Estimates for ideal, clean interfaces

film of ScPt(110) on Cu3Al(001) by estimated r2SCAN+rVV10 -> interfacial work of separation 2.68 J m⁻²
Ga2O3(11−20) (corundum structure)–Nb(110) interface by estimated r2SCAN+rVV10 (remark: this method failed a lab check: a work of adhesion's change between two substrates) -> interfacial work of separation 3.35 J m⁻²